Estimated by a model fitted to DFT

| formula | space group | case | theory | remark | result |
|---|---|---|---|---|---|
| hafnon (HfSiO4) | - | Mo on Si's site next to interstitial Na | ML-predicted HSE06 | shallow levels aren't counted | -2/-3 level relative to the VBM 6.91 eV |
| germanium | - | Na-on-Ge substitution next to an interstitial H atom | estimated HSE06 | shallow levels aren't counted | position of the 0/-1 level above the VBM 0.36 eV |
| bixbyite Y2O3 | - | F on O's site next to Ni on Y's site | ML-estimated HSE06 | shallow levels aren't counted | thermodynamic 0/-1 level above the valence band 4.19 eV |
| polar orthorhombic HfO2 | - | substitutional Lu on the Hf site paired with a single F atom replacing O at nearest-neighbour distance | surrogate HSE06 | shallow levels aren't counted | E(0/-2) − E_VBM 5.62 eV |
| ceria (CeO2) | Fm-3m | nearest-neighbor pair of a nickel atom at an interstitial site and fluorine replacing an oxygen atom | estimated HSE06 | shallow levels aren't counted | transition level for +4/+3 relative to the VBM 0.69 eV |
| rutile SnO2 | - | Na_i defect immediately neighbouring the Li-on-Sn substitution | estimated HSE06 | shallow levels aren't counted | +2/+1 level, VBM-referenced 0.12 eV |
| wurtzite AlN | - | Si_Al-C_i complex | surrogate HSE06 | shallow levels aren't counted | +2/+1 charge-state transition energy above the VBM 1.6 eV |
| antiferrodistortive SrTiO3 | - | 1NN complex of Se occupying one O site with La occupying one Ti site | ML-predicted HSE06 | shallow levels aren't counted | +3/+1 level, VBM-referenced 0.96 eV |
| ZrSiO4 | I41/amd | Cu on Zr's site next to Hf on Si's site | estimated HSE06 | shallow levels aren't counted | thermodynamic charge transition level (-2/-3) from the valence band 3.5 eV |
| α-CaF2 | - | one Co atom in an interstitial position paired with substitutional Zr on the Ca site at nearest-neighbour distance | ML-HSE06 | shallow levels aren't counted | thermodynamic +3/+2 level above the valence band 5.91 eV |
| crystalline InGaZnO4, with Ga and Zn ordered in rows | - | Zn monovacancy and the As_Zn substitutional defect on neighbouring sites | surrogate HSE06 | shallow levels aren't counted | thermodynamic charge transition level (+1/0) from the valence band 2.45 eV |
| wurtzite GaN | P63mc | complex of a Ba atom occupying a Ga site and a F_N substitution | estimated HSE06 | shallow levels aren't counted | +1/-1 ionization level above the VBM 3.01 eV |
| 4H-SiC | P63mc | complex of a Cd_Si substitution and a C_i interstitial | ML-predicted HSE06 | shallow levels aren't counted | transition level above valence band (+2/+1) 0.39 eV |
| MgO | Fm-3m | B_Mg-Mn_i complex | surrogate HSE06 | shallow levels aren't counted | ε(-1/-2) above the valence band maximum 6.22 eV |
| SiGe, ordered as zinc blende (the real alloy is random) | - | Zn on Si's site next to interstitial O | ML-estimated HSE06 | shallow levels aren't counted | 0/-1 level, VBM-referenced 0.21 eV |
| Si | - | complex of a substitutional vanadium dopant and a substitutional Au dopant | estimated HSE06 | shallow levels aren't counted | ε(+1/0) − E_v 0.08 eV |